A fitted model's guesses for known or invented materials

Formula; Space group; Method; Estimated band-gap energy [eV]
rhombohedral Np2NVS6; #146; ML-HSE06 hybrid DFT; 0.7
orthorhombic nickel gallium phosphide (Ni4GaP); #26; ML-HSE06 hybrid DFT; 0.0
HgCdTeSe; R3m; ML-HSE06 hybrid DFT; 0.3
monoclinic Ti7H13IO5; #5; ML-HSE06 hybrid DFT; 0.8
monoclinic scandium antimonide (Sc5Sb2); #15; ML-HSE06 hybrid DFT; 0.0
tetragonal Si3H2Pb4N2O10; #121; ML-HSE06 hybrid DFT; 3.9
tetragonal SnV2O2Cl8; #122; ML-HSE06 hybrid DFT; 3.0
CaIrPtF8; P1; ML-HSE06 hybrid DFT; 2.4